Q: What does ML-HSEsol give for the Na-Cu-Bi compound Na<sub>2</sub>CuBi [Cmcm]?
A: The static relative permittivity is 19.

Q: What does ML-r²SCAN+rVV10 give for the barium zinc carbide Ba<sub>2</sub>Zn<sub>2</sub>C<sub>3</sub> [C2/m] (remark: without LO-TO splitting)?
A: The highest Γ-point phonon frequency is 1736 cm^-1.

Task: estimate the ML-r2SCAN meta-GGA result for amorphous SiTiAlO<sub>x</sub>N<sub>y</sub> (Si:Ti:Al = 87:8:5, O:N = 60:40) (remark: a learned potential made the glass).
Answer: form. energy -2.1 eV/atom

Task: estimate the ML-r2SCAN meta-GGA result for the (110) surface of Cu2MgCaSe4 [I-42m].
Answer: γ<sub>surf</sub> 0.4 J m-2

Task: estimate the ML-r²SCAN+rVV10 result for amorphous Ge<sub>0.52</sub>Te<sub>0.3</sub>Se<sub>0.18</sub> (remark: a learned potential made the glass).
Answer: Young's modulus (Y) 31 GPa

Task: estimate the ML-DD-RSH-CAM result for a P antisite on the Ga site in Ga<sub>2</sub>NP [P2<sub>1</sub>2<sub>1</sub>2<sub>1</sub>] (remark: further charges may be stable).
Answer: charge-state transition level (0/1-) referenced to the VBM 2.2 eV

Q: What does ML-r2SCAN meta-GGA give for crystalline Hf<sub>3</sub>ScN<sub>4</sub>/a-HfO<sub>2</sub>, with 4.5 O/nm² at the interface (remark: a learned potential made the glass)?
A: The unrelaxed W<sub>sep</sub> is 5.4 J m-2.

Q: What does an ML model of a dielectric-dependent hybrid with spin–orbit coupling give for the KNbO<sub>3</sub>–NaTa<sub>x</sub>Sb<sub>1−x</sub>O<sub>3</sub> (x = 0.25) heterointerface, coherently strained to (001)-oriented AgNbO<sub>3</sub> (remark: this method failed a lab check)?
A: The barrier height for electrons going from KNbO<sub>3</sub> to NaTa<sub>0.25</sub>Sb<sub>0.75</sub>O<sub>3</sub> is 0.6 eV.

Q: What does ML-HSE06 hybrid DFT give for a S antisite on the K site in potassium niobium sulfide K<sub>3</sub>NbS<sub>4</sub> [Pnma] (remark: further charges may be stable)?
A: The charge-state transition level (1+/0) referenced to the VBM is 1.2 eV.

Task: estimate the ML-r²SCAN+rVV10 with HSE06 band edges result for the SiO<sub>2</sub>(001) (α-cristobalite type)–Bi(0001) interface.
Answer: n-SBH 3.0 eV

Task: estimate the ML-HSE06 hybrid DFT result for a Nb antisite on the Rb site in rubidium niobium sulfide Rb<sub>3</sub>NbS<sub>4</sub> [P-43m] (remark: further charges may be stable).
Answer: charge-state transition level (1+/0) referenced to the VBM 2.2 eV

Q: What does ML-r²SCAN and r²SCAN+rVV10 give for the cesium sodium thorium bromide CsNaThBr<sub>6</sub> [P-31c]?
A: The high-frequency dielectric constant ε<sub>∞</sub> is 2.8.

Q: What does ML-r²SCAN+rVV10 give for Cu(100) deposited on SiO<sub>2</sub>(110) (I-42d) (remark: this method failed a lab check)?
A: The work per unit area to separate the interface into two free surfaces is 1.5 J m-2.

Q: What does ML-r²SCAN with hybrid band edges give for the GaN–a-Ta<sub>0.7</sub>Nd<sub>0.3</sub>O<sub>2.2</sub> interface (remark: a learned potential made the glass; this method failed a lab check; 4f levels left out)?
A: The barrier height for electrons going from GaN to Ta<sub>0.7</sub>Nd<sub>0.3</sub>O<sub>2.2</sub> is 1.6 eV.

Q: What does ML-r²SCAN+rVV10 give for the calcium gold cobalt germanide Ca<sub>3</sub>AuCo<sub>3</sub>Ge<sub>2</sub> [P-62m]?
A: The predicted band gap is 0.0 eV.

Q: What does ML-r²SCAN+rVV10 give for the andalusite-structured Al<sub>2</sub>SiO<sub>5</sub>(101)–Ni(001) interface (remark: this method failed a lab check)?
A: The reversible work per unit area to separate the interface into two free surfaces is 1.1 J m-2.